Estimates for ideal, clean interfaces

With surrogate r2SCAN+rVV10, we obtain for TaB2 (10-11) (P6/mmm)/NiB (010) (Cmcm) an interface separation energy of 3.17 J/m2.
Calculations on Ca-terminated CaTiO3 (010) covered by Au (111) with surrogate r2SCAN+rVV10 (remark: this method failed a lab check: a work of adhesion's change between two substrates) yield a work of interfacial separation per unit area of 0.89 J/m2.